Within ML-r²SCAN, the (10-10) facet of rhombohedral Cd6InSb4Cl3 [R3] is found to have an E_surf of 0.25 J/m².

monoclinic Mg12In5Ga2 [C2/m] was studied in ML-r²SCAN, where its predicted E_g equals 0.00 eV.

Within ML-r²SCAN, the Pt3Zn/AlGaSb2(110) interface is found to have an interfacial energy γ of -0.65 J/m².

LaSc0.75Y0.25O3/AgTa0.25Sb0.75O3 on LaScO3(001) was studied in an ML model of a dielectric-dependent hybrid+SOC (remark: this method failed a lab check), where its conduction band offset of AgTa0.25Sb0.75O3 with respect to LaSc0.75Y0.25O3 equals -3.76 eV.

Within ML-r²SCAN, cubic HfZr3Nb8Mo2IrRu [F-43m] is found to have a predicted E_g of 0.00 eV.

Within ML-r2SCAN+rVV10 with HSE06 band edges, Bi incorporated on the As sublattice in tetragonal BaGe2As2 [P4_2mc] (remark: further charges may be stable) is found to have an acceptor ionization energy (−1/0) of 0.70 eV.

Within ML-r2SCAN+rVV10, Tl(0001) on SrF2(111) (fluorite structure) (remark: this method failed a lab check) is found to have a work of separation of 0.31 J/m².

Within ML-r²SCAN, LiAsTeO6 [R3] is found to have an average linear thermal expansion coefficient at 300 K of 8.6 ppm/K.

orthorhombic CaPd10Pt2 [Fmmm] was studied in ML-r²SCAN, where its plasma energy equals 3.83 eV.

orthorhombic La12Zn5In [Immm] was studied in ML-r²SCAN, where its predicted E_g equals 0.00 eV.

A dilute As solute in Ni [P63/mmc] was studied in ML-r²SCAN, where its solution energy relative to the elemental solute equals -0.41 eV.

Within ML-r2SCAN with HSE06 band edges, Hf2Si on GaP(001) (remark: this method failed a lab check) is found to have a Schottky barrier Φ_n of 1.02 eV.

A missing Zr atom in monoclinic Zr3Nb3O3N7 [Cm] was studied in ML-r2SCAN with HSE06 band edges (remark: further charges may be stable), where its acceptor ionization energy (−1/0) equals 1.42 eV.

The (131) surface of NiTaB3 [Cmcm] was studied in ML-RPBE, where its ΔE_H (RPBE) equals -0.35 eV.

Within ML-r2SCAN+rVV10, triclinic KBaHgSb [P-1] is found to have an effective hole mass of 1.01 m_0.

The (30-31) surface of Li2BaGe3 [P6/mmm] was studied in ML-r²SCAN, where its E_vac − E_F equals 3.24 eV.